All values below are estimates from a machine-learned model of what the named method would give, not calculations or measurements. Some random noise has been added.

If surrogate HSE06 is used for substitutional Mg on the La site immediately neighbouring substitutional Ru on the La site in hexagonal La2O3, the resulting neutral-pair binding energy is 0.7 eV.
Note that the surrogate HSE06 defect-pair binding energy for one As atom in place of a host In atom with the Fe interstitial as its nearest neighbour in bixbyite In2O3 (remark: all defects neutral) is 1.2 eV.
Method: surrogate HSE06; property: pair binding strength (energy by which the neutral pair lies below its separate neutral constituents); structure: the nearest-neighbour pair of W occupying one Cu site and interstitial H in cuprite Cu2O; value: 2.10 eV.
What does surrogate HSE06 give for the defect-pair binding energy of a single H interstitial adjacent to Se on the F sublattice in fluorite CaF2 (remark: all defects neutral)? about 4.62 eV.
System: a complex of a single Na atom replacing Ti and a single Au interstitial at nearest-neighbour separation in TiO2 (I41/amd); functional: surrogate HSE06; neutral-pair binding energy (positive when the pair is more stable than its separate neutral parts): 2.44 eV.
Note on interstitial Li adjacent to the Si_S substitutional defect in bulk 2H-WS2: pair binding energy (neutral charge states, negative if unbound) with surrogate HSE06 is 1.2 eV.
The surrogate HSE06 data give the defect-defect binding energy for Mo on the Al sublattice with substitutional P on the O site as its nearest neighbour in Al2O3 (C2/m) (remark: all defects neutral) as 1.44 eV.
With the surrogate HSE06 functional, the association energy (energy released on pairing, with all species neutral) for C at a site normally held by As directly beside Ba on the Al sublattice in zinc-blende AlAs works out to 0.75 eV.
For the binding energy (neutral pair relative to its separate neutral parts, positive if bound) for the Ca-on-Mo substitution paired with an added Fe atom on top of the layer at nearest-neighbour distance in monolayer MoSe2, the surrogate HSE06 value is about 1.6 eV.
For one Nb atom in an interstitial position paired with an interstitial H atom at nearest-neighbour distance in GaN, surrogate HSE06 gives the defect binding energy (pair and separate parts all uncharged, positive means bound) as 1.70 eV.
Using surrogate HSE06, we find that the pair binding energy (energy of the isolated neutral defects minus that of the neutral pair) for rutile TiO2 containing substitutional Sc on the Ti site and substitutional Ta on the Ti site as nearest neighbours is 3.2 eV.
Based on surrogate HSE06, the pairing energy (isolated neutral defects minus neutral pair, positive if bound) for a pair of adjacent defects in cubic BN comprising the Ba_B substitutional defect and a single Au interstitial is estimated at 2.51 eV.
The defect-defect binding energy that surrogate HSE06 assigns to one Ge atom in place of a host Zn atom next to Cl at an interstitial site in zinc-blende ZnSe (remark: all defects neutral) is 2.3 eV.
